Estimates, from a fitted model

Columns: ML-estimated bandgap [eV]; ML-estimated volume per atom [Å³ per atom]
ZnBCN3 is 4.2, 11.5
Cl2O6Pt is 2.9, 15.1
AgNdSe2 (silver neodymium selenide) is 1.6, 25
Rb2Cd8Hg3GeTe14 is 0.9, 34
CdLaI3Br2 is 3.5, 37
VON is 1.3, 11.3
I1.94Br0.06O7 is 3.0, 14.8
AlBiSe3O9 is 4.2, 14.1
LaCd2GaTe5 (lanthanum cadmium gallium telluride) is 1.2, 32
KGeSb (No. 129) is 0.66, 32
Pb0.71Sr0.29O (lead strontium oxide) is 2.8, 19.3
Cd0.95Ba0.05Se is 1.8, 28
CsTb2CuSe4 (cesium terbium copper selenide) is 1.6, 27
Al0.24Ga0.76P (aluminum gallium phosphide) is 2.3, 20
Zn0.98Mg0.02SnAs2 (zinc magnesium tin arsenide) is 0.69, 25
Si0.3Ge0.7O2 is 5.9, 12.9